At the ML-r²SCAN with HSE06 band edges level, Li vacancy in LiVO2F2 (P1) (in the growth that favours it most) (remark: further charges may be stable) shows a formation energy at the VBM for charge state 0 of 2.25 eV.
According to ML-r²SCAN+rVV10 with HSE06 band edges, a germanium vacancy (VGe) in Na2Ge3P3 (C2/m) (in the growth that favours it most) (remark: further charges may be stable) has a formation energy at the VBM for charge state 0 of 1.45 eV.
At the ML-r²SCAN+rVV10 with HSE06 band edges level, a gallium-on-zinc antisite defect (GaZn) in AgZnGaSe3 (Cm) (in the growth that favours it most) (remark: further charges may be stable) shows a formation energy at the VBM for charge state 0 of 0.78 eV.
At the ML-r²SCAN+rVV10 with HSE06 band edges level, interstitial palladium (Pd_i) in KPdPaSe3 (Cmcm) (in the growth that favours it most) (remark: further charges may be stable) shows a formation energy at the VBM for charge state 0 of 1.02 eV.